Estimated by a model fitted to DFT

Formula & Method & Remark & Work of separation [J/m²] \\
\hline
Pnma PtGe(001)/Pm-3m LaZn(110) stack & surrogate r²SCAN+rVV10 & - & 2.5 \\
P6_3/mmc Mg(0001)/C2/m As2Te3(001) stack & surrogate r²SCAN+rVV10 & this method failed a lab check: work of separation & 0.9 \\
C2/c NdB3O6(10-1)/R-3m NaLuS2(10-14) stack & surrogate r²SCAN+rVV10 & - & 0.7 \\
Pm-3n Mo3Ga(111) on Im-3m Na(110) & surrogate r²SCAN+rVV10 & - & 1.5 \\
Pmmn Cu3Sn(021)/Immm CsO(010) stack & surrogate r²SCAN+rVV10 & this method failed a lab check: work of separation & 0.7 \\
Pnma CoB(001)/R32 Ni3Se2(01-12) stack & surrogate r²SCAN+rVV10 & - & 2.7 \\
Pm-3m NdHg(100)/Pm-3m ZrIr3(100) stack & surrogate r²SCAN+rVV10 & - & 4.4 \\
Fm-3m LaMg3(111)/Fm-3m TaC(100) stack & surrogate r²SCAN+rVV10 & - & 2 \\
I4_1/amd GdVO4(110)/Pmc2_1 AlGaN2(110) [wurtzite (10-10)] stack & surrogate r²SCAN+rVV10 & - & 1.5 \\
F-43m GaAs(100)/Fm-3m LiH(100) stack & surrogate r²SCAN+rVV10 & - & 0.6 \\
I4/mmm Hf3Te2(001)/Cmcm HfGe2(021) stack & surrogate r²SCAN+rVV10 & - & 0.5 \\
Al3Sc(111) deposited on BeO(10−10) (wurtzite type) & surrogate r²SCAN+rVV10 & this method failed a lab check: a work of adhesion's change between two substrates & 0.6 \\
I4/mmm WSi2(110)/Pm-3m TiRe(110) stack & surrogate r²SCAN+rVV10 & - & 5.3 \\
Fm-3m TaC(100)/P2_12_12_1 ZnO2H2(001) stack & surrogate r²SCAN+rVV10 & this method failed a lab check: work of separation & 1.2 \\
P2/c ScNbO4(110)/Cmcm CaPtO3(110) stack & surrogate r²SCAN+rVV10 & - & 2.6 \\
P63/mmc Cd(10-11) on R-3m KSmS2(10-14) & surrogate r²SCAN+rVV10 & this method failed a lab check: work of separation & 0.7 \\